Read every value below as a machine-learned estimate of what the stated method would give, not as a calculation or measurement. Some random noise has been added.

The entry for P on the Si sublattice at the boundary between Si(110) and a film of Nb (remark: an idealized interface) records the ML-predicted r2SCAN interfacial segregation energy (energy at the preferred interface site, taking the semiconductor interior as zero) as -1.10 eV.
ML-predicted r2SCAN+rVV10 predicts the relaxed interfacial work of separation for CuPd(110) in contact with rock salt-type VN(001) across an interface containing B at a coverage of 0.83 ML (remark: this method has passed no lab check, and failed one on pairs that react) to be about 2.3 J/m².
For the Cl interstitial at the junction of Sb and Si(001) (remark: an idealized interface), the best-site segregation energy (interface minus semiconductor interior) at the ML-predicted r2SCAN level of theory is -4.42 eV.
This section concerns Cu(001) bonded to ζ-Fe2N-type W2C(111) with S at 0.62 monolayer coverage in between (remark: this method has passed no lab check, and failed one on pairs that react), whose work of separation (relaxed separated slabs minus the joined interface, per unit area, with the impurity on its preferred side) in ML-predicted r2SCAN+rVV10 is about 1.4 J/m2.
ML-predicted HSE06 | an interstitial Mo atom added to a monovacancy with three Te substituted in its first shell in silicon | interstitial detachment energy (cost of moving the added interstitial far from the cluster, all species neutral) | about 1.36 eV
We report the ML-predicted HSE06 pair binding strength (energy by which the neutral pair lies below its separate neutral constituents) for the 1NN complex of C at an interstitial site with substitutional Ag on the Ga site in zinc-blende GaP as 1.40 eV.
What does ML-predicted HSE06 give for the pairwise binding energy of F at a site normally held by Si adjacent to the Ta-on-Si substitution in SiGe, ordered as zinc blende (the real alloy is random) (remark: all defects neutral)? 2.4 eV.
Going by ML-predicted r2SCAN, the solute segregation energy (energy with the dopant at its preferred interface site less that with it in the semiconductor) for one Co atom in an interstitial position at the C49-TiSi2/SiGe(110) interface (remark: an idealized interface) should be -2.88 eV.
For reference, the ML-predicted r2SCAN relaxed work of separation (impurity left on the energetically preferred surface) for an interface holding a sheet density of 2.7e14 N atoms per cm² between Sb(0001) and ilmenite-type MgTiO3(10-14) (remark: not checked against measurements) is 0.01 J/m².
According to ML-predicted HSE06, the pairing energy (isolated neutral defects minus neutral pair, positive if bound) for SiC (P63mc) with the Te_C substitutional defect sitting right next to a single Sb atom replacing C equals -0.03 eV.
